## SrLaO₂Br in Cmcm, #63
ML-r²SCAN results
electronic permittivity: 3.59

## HfTeO₅ in Cc, #9
ML-r²SCAN results
electronic permittivity: 4.05

## CsZnSb in I4/mmm, #139
ML-HSE06 results
electronic permittivity: 7.40

## Rb3P4H3 in Cmc21
ML-HSEsol results
electronic permittivity: 3.62

## Nd₃Si₂O₈Cl in C2/c, #15
ML-HSE06 results
electronic permittivity: 3.40

## Ba8Cu6I2O15 in Fm-3m
ML-r2SCANh results
electronic permittivity: 5.01

## LaAgP₂O₇ in I4̄m2, #119
ML-HSE06 results
electronic permittivity: 2.80

## LiLaO₂ in Pnma, #62
ML-HSE06 results
electronic permittivity: 3.77

## Na₃WO₄F in Pnma, #62
ML-HSE06 results
electronic permittivity: 2.34

## BaYFe2O5 in Pmma
ML-HSE06 results
electronic permittivity: 4.86

## Mg₂BeZn₂Te₅ in I4̄m2, #119
ML-r2SCANh results
electronic permittivity: 6.10

## Na₃TaO₄ in Pmn2₁, #31
ML-r²SCAN results
electronic permittivity: 2.52

## C₁₂H₂₂O₆Zn in P1̄, #2
ML-r²SCAN results
electronic permittivity by r2SCAN: 2.46

## Zn₃AsS₄Br in P6₃mc, #186
ML-r²SCAN results
electronic permittivity: 5.40

## ZnCoSnO₄ in Imma, #74
ML-HSE06 results
electronic permittivity: 3.88

## rozenite (FeSO₄·4H₂O)
ML-HSE06 results
electronic permittivity: 2.42